# Approximate values from a learned model for known or invented materials

TlPb4S5 (space group C2/m), (201) surface by ML-r2SCAN+rVV10 -> electron work function 4.76 eV
Ti15Nb5Sn16 (space group P63/mcm), (10-12) surface by ML-DFT-r2SCAN -> electron work function 4.16 eV